Machine-learning estimates, not calculations

crystal & method & remark & work of separation [J/m²] \\
\hline
film of HfB$_2$(10$\bar{1}$1) [P6/mmm] on MgSe$_2$(110) [Pa$\bar{3}$] & ML-predicted r2SCAN+rVV10 & this method failed a lab check: work of separation & 2.1 \\